Surrogate-model predictions

[estimated HSE] zinc-blende GaAs [F-43m], As on Ga's site next to F on As's site (remark: shallow levels aren't counted): transition level ε(2+/0) measured from the VBM = 0.54 eV
[ML-estimated HSE] α-Al2O3, defect pair of a B dopant on an Al site and a La dopant on an Al site: pairing energy for B(Al)^0 + La(Al)^0 -> (B(Al)–La(Al))^0 (> 0 is attractive) = 0.63 eV
[ML-estimated HSE] monoclinic ZrO2 [P21/c], Ga on O's site next to Sn on Zr's site: pairing energy for Ga(O)^3+ + Sn(Zr)^0 -> (Ga(O)–Sn(Zr))^3+ (> 0 is attractive) = 0.91 eV
[estimated HSE] monoclinic Ga1 In1 O4 Zn1 [P2/m], defect pair of a B dopant on a Ga site and a Si dopant on an O site, an ordered alloy (remark: shallow levels aren't counted): transition level ε(0/−) measured down from the CBM = 0.36 eV
[ML-predicted HSE] orthorhombic Hf1 O2 [Pca21], defect pair of a Si dopant on an O site and a vacant O site (remark: shallow levels aren't counted): transition level ε(−/2−) measured from the VBM = 4.69 eV
[ML-predicted HSE] zincblende GaP [F-43m], defect pair of a S dopant on a P site and a Sb dopant on a Ga site: pairing energy for S(P)^+ + Sb(Ga)^0 + 2 e⁻ -> (S(P)–Sb(Ga))^- (> 0 is attractive) = 0.7 eV